Surrogate-model predictions

We ran ML-r2SCAN+rVV10 on amorphous Y24.6Pb19.3O56.1 (remark: a learned potential made the glass) and found that its tensile modulus is 56 GPa.
When amorphous Si31.1Mg2.9Ba2.6O55.2N8.3 is calculated with ML-r2SCAN+rVV10 (remark: a learned potential made the glass), the tensile modulus is 80 GPa.
We ran ML-r2SCAN+rVV10 on amorphous Hf32.2In1.3O66.4 (remark: a learned potential made the glass) and found that its tensile modulus is 150 GPa.
When amorphous SnGeAsSb (atomic ratio Sn:Ge:As:Sb = 28:29:13:30) is calculated with ML-r2SCAN+rVV10 (remark: a learned potential made the glass), the tensile modulus is 45.3 GPa.
We ran ML-r2SCAN+rVV10 on amorphous Si35Zr24Al21B20 oxide (remark: a learned potential made the glass) and found that its tensile modulus is 78 GPa.
We ran ML-r2SCAN+rVV10 on amorphous Hf35Ti28La24Zr13 oxide (remark: a learned potential made the glass) and found that its tensile modulus is 117 GPa.
We ran ML-r2SCAN+rVV10 on amorphous In60Y28Sn12 oxide (remark: a learned potential made the glass) and found that its tensile modulus is 111 GPa.
We ran ML-r2SCAN+rVV10 on amorphous In22.9Te9.5B5.7O61.9 (remark: a learned potential made the glass) and found that its tensile modulus is 78 GPa.
When amorphous silicon magnesium boron oxynitride (Mg/(Si+Mg+B) = 0.3, B/(Si+Mg+B) = 0.22, N/(N+O) = 0.06) is calculated with ML-r2SCAN+rVV10 (remark: a learned potential made the glass), the tensile modulus is 78 GPa.
We ran ML-r2SCAN+rVV10 on amorphous Si28Sn8.4O45.9N17.8 (remark: a learned potential made the glass) and found that its tensile modulus is 106 GPa.
When amorphous In18B15.1Si7.8O46.7N12.4 is calculated with ML-r2SCAN+rVV10 (remark: a learned potential made the glass), the tensile modulus is 89 GPa.
When amorphous Zr20.9Al9.4Si4.5O65.1 is calculated with ML-r2SCAN+rVV10 (remark: a learned potential made the glass), the tensile modulus is 131 GPa.
When amorphous Ta34.9O20.8N44.3 is calculated with ML-r2SCAN+rVV10 (remark: a learned potential made the glass), the tensile modulus is 154 GPa.
We ran ML-r2SCAN+rVV10 on amorphous In19.8Si9.9Zr7O63.4 (remark: a learned potential made the glass) and found that its tensile modulus is 99 GPa.
When amorphous Ag57K43 oxynitride with 50% N is calculated with ML-r2SCAN+rVV10 (remark: a learned potential made the glass), the tensile modulus is 31.0 GPa.
We ran ML-r2SCAN+rVV10 on amorphous Ti19.8In16.2O64 (remark: a learned potential made the glass) and found that its tensile modulus is 115 GPa.
We ran ML-r2SCAN+rVV10 on amorphous Zn34.8Ta8.7O56.5 (remark: a learned potential made the glass) and found that its tensile modulus is 91 GPa.
We ran ML-r2SCAN+rVV10 on amorphous HfSbTeSe (atomic ratio Hf:Sb:Te:Se = 16:12:24:48) (remark: a learned potential made the glass) and found that its tensile modulus is 25.5 GPa.
We ran ML-r2SCAN+rVV10 on amorphous Si20.4Na16.7Zr4.6O58.3 (remark: a learned potential made the glass) and found that its tensile modulus is 57 GPa.
We ran ML-r2SCAN+rVV10 on amorphous GeSbS (atomic ratio Ge:Sb:S = 27:18:55) (remark: a learned potential made the glass) and found that its tensile modulus is 24.0 GPa.
When amorphous MoScSi (atomic ratio Mo:Sc:Si = 45:36:19) is calculated with ML-r2SCAN (remark: a learned potential made the glass; the modulus is about 15% above a fully relaxed glass's), the tensile modulus is 115 GPa.
When Fe₀.₅₁Cr₀.₃₃Ta₀.₁₆ glass is calculated with ML-r2SCAN (remark: a learned potential made the glass; the modulus is about 15% above a fully relaxed glass's), the tensile modulus is 133 GPa.
When amorphous Al50N40Ba10 at 2.272 g/cm³ is calculated with ML-r2SCAN+rVV10 (remark: a learned potential made the glass), the tensile modulus is 134 GPa.
We ran ML-r2SCAN+rVV10 on amorphous Hf14.3Zr11.3Ti7.7O66.7 (remark: a learned potential made the glass) and found that its tensile modulus is 140 GPa.
We ran ML-r2SCAN+rVV10 on amorphous N57In43 oxide (remark: a learned potential made the glass) and found that its tensile modulus is 58 GPa.
When amorphous Al17Ti11.9Hf5.1Ge2.2O63.8 is calculated with ML-r2SCAN+rVV10 (remark: a learned potential made the glass), the tensile modulus is 140 GPa.
When amorphous NiNbP (atomic ratio Ni:Nb:P = 70:13:17) is calculated with ML-r2SCAN (remark: a learned potential made the glass; the modulus is about 15% above a fully relaxed glass's), the tensile modulus is 133 GPa.
We ran ML-r2SCAN+rVV10 on amorphous GeSiTe (atomic ratio Ge:Si:Te = 75:12:13) (remark: a learned potential made the glass) and found that its tensile modulus is 70 GPa.
When amorphous B15.8In15.8Hf3.9Sn3.1O61.4 is calculated with ML-r2SCAN+rVV10 (remark: a learned potential made the glass), the tensile modulus is 94 GPa.
When amorphous TiB (atomic ratio Ti:B = 27:73) is calculated with ML-r2SCAN (remark: a learned potential made the glass; the modulus is about 15% above a fully relaxed glass's), the tensile modulus is 273 GPa.
We ran ML-r2SCAN+rVV10 on amorphous Hf37Zr33Al30 oxynitride with 32% N (remark: a learned potential made the glass) and found that its tensile modulus is 157 GPa.
When amorphous GeSiTeS (atomic ratio Ge:Si:Te:S = 44:18:31:7) is calculated with ML-r2SCAN+rVV10 (remark: a learned potential made the glass), the tensile modulus is 42.4 GPa.